Estimated by a model fitted to DFT

ScPt3(110) [Pm-3m] with a WSi2(110) [I4/mmm] overlayer
functional: estimated r2SCAN+rVV10
work of interfacial separation: 4.7 J m⁻²

MoTe2(001) [P21/m] with a Pt2Si(101) [I4/mmm] overlayer
functional: estimated r2SCAN+rVV10
work of interfacial separation: 0.9 J m⁻²

Cu(100) [Fm-3m] with a VTc(100) [Pm-3m] overlayer
functional: estimated r2SCAN+rVV10
work of interfacial separation: 3.5 J m⁻²

NbB(001) [Cmcm] with a ThTe(110) [Pm-3m] overlayer
functional: estimated r2SCAN+rVV10
work of interfacial separation: 2.6 J m⁻²